Estimates for ideal, clean interfaces

Calculations on HfRu (110) [Pm-3m] on a LaRh (111) [Cmcm] substrate with estimated r2SCAN+rVV10 yield a work of separation of 3.3 J m-2.

With estimated r2SCAN+rVV10, we obtain for Ti2AlC (0001) [P63/mmc] on a MgB9N (0001) [R-3m] substrate (remark: this method failed a lab check: work of separation) a work of separation of 3.7 J m-2.